ML-r²SCAN gives MgV₄AlC₂ (No. 25) a resistivity times mean free path along worst axis of 56 ×10⁻¹⁶ Ω m². ML-r2SCAN+rVV10 predicts that Bi4PbS7 (P-3m1) has a vibrational free energy (600 K) of -194 meV/atom. ML-r²SCAN gives NaInO2 (I41/amd) an electron polaron binding of 88 meV. ML-r2SCAN+U predicts that SrPrEuNiO₅ (No. 71) has a resistivity times mean free path of 188 ×10⁻¹⁶ Ω m². ML-r²SCAN gives ordered Mg₀.₄Cd₀.₂Zn₀.₄Se (No. 119) (300 K) a lattice thermal diffusivity of 4 mm²/s. ML-r²SCAN gives Zr4MoPt17Au2 (P2/m) an interband ε2 (2 eV) of 33. ML-r²SCAN gives La₄AlZnB₂P₂Rh₁₀ (No. 127) a longitudinal sound speed of 5.1 km/s. ML-r2SCAN+rVV10 gives EuSnP (No. 129) a width of hyperbolic range of 0.10 eV. ML-r²SCAN predicts that Ba₂RhPtZn₆ (No. 225) has a volume of 23 Å³/atom. ML-r2SCAN+rVV10 predicts that MoBr₂ (No. 160) has a highest longitudinal phonon frequency at gamma of 294 cm-1. ML-r²SCAN predicts that CoNi₃Ag₉Bi₃Pd₈ (No. 123) has a hydrostatic bulk modulus of 123 GPa. ML-r2SCAN+rVV10 with HSE06 band edges gives Nb₃Te(100)/InGaSb₂(100) [zincblende (110)] (remark: this method failed a lab check) a hole barrier of 0.1 eV. ML-r²SCAN gives CaMg₄Zn₂Ga₅Cu (No. 156) an interband ε2 (1 eV) of 42. ML-r²SCAN gives Ba₆TiBi₆O₁₉ (No. 162) a states at Fermi level with spin-orbit coupling of 0.08 per eV per atom. ML-r2SCAN+U predicts that Ta₂FeIrO₆ (No. 164) has a formation energy with spin-orbit coupling of -2.1 eV/atom. ML-r²SCAN gives TaDyMo₁₄ (No. 65) a volume of 16 Å³/atom.